Crystal	Symmetry	Functional	Remark	Predicted onset energy in excess of the band gap Eg [eV]
Cu3MgScTe4	P-43m	ML-r2SCAN shifted to the HSE06 gap	-	0.235
tetragonal KBa2Al2F11	I4/mmm, no. 139	ML-r2SCAN shifted to the HSE06 gap	-	0.287
trigonal PbYInBr6	P-31c, no. 163	ML-r2SCAN+rVV10 shifted to the HSE06 gap	-	0.102
InGaCuAgO4	P-3m1	ML-r2SCAN+rVV10 shifted to the HSE06 gap	-	1.614
orthorhombic Rb18AgRu4Br7F36	Pna21, no. 33	ML-r2SCAN shifted to the HSE06 gap	-	0.163
hexagonal Na3ScGe2O7	P63/mmc, no. 194	ML-r2SCAN shifted to the HSE06 gap	-	0.630
orthorhombic Sm3TlS6	Pnnm, no. 58	ML-r2SCAN shifted to the HSE06 gap	4f levels left out	0.504
Ra3Ca3Gd2Ti4O16	P-1	ML-r2SCAN+U shifted to the HSE06 gap	-	0.176
trigonal Rb2CoNaH6	P-3m1, no. 164	ML-r2SCAN shifted to the HSE06 gap	-	0.422
monoclinic C11H10V2O	Cc, no. 9	ML-r2SCAN+rVV10 shifted to the HSE06 gap	-	0.034
monoclinic RbAsOI4	C2, no. 5	ML-r2SCAN+rVV10 shifted to the HSE06 gap	-	0.250
TaPRhIn	F-43m	ML-r2SCAN shifted to the HSE06 gap	-	0.395
GdInI4	C2/m	ML-r2SCAN+rVV10 shifted to the HSE06 gap	-	0.526
monoclinic C2H7NO2S	P21/c, no. 14	ML-r2SCAN+rVV10 shifted to the HSE06 gap	-	0.494
DyGaO3	Pnma	ML-r2SCAN shifted to the HSE06 gap	4f levels left out	0.085
Li2ZnH4	Pnma	ML-r2SCAN shifted to the HSE06 gap	-	0.525
tetragonal Ra3La2O6	I4/mmm, no. 139	ML-r2SCAN+U shifted to the HSE06 gap	-	0.710
cubic Pb2Hg4O(BrO3)6	Fd-3m, no. 227	ML-r2SCAN shifted to the HSE06 gap	-	0.410
triclinic BaSrH4Se4O12	P-1, no. 2	ML-r2SCAN+rVV10 shifted to the HSE06 gap	-	0.110
rhombohedral SrThN2	R-3m, no. 166	ML-r2SCAN+rVV10 shifted to the HSE06 gap	-	0.151
RbZnInCl6	P312	ML-r2SCAN+rVV10 shifted to the HSE06 gap	-	0.196
rhombohedral Ba3Nb3FeO12	R-3, no. 148	ML-r2SCAN+U shifted to the HSE06 gap	-	0.149
triclinic MgV4O8F4	P1, no. 1	ML-r2SCAN+U shifted to the HSE06 gap	-	0.093
RbKBaAt4	P1	ML-r2SCAN+rVV10 shifted to the HSE06 gap	-	0.090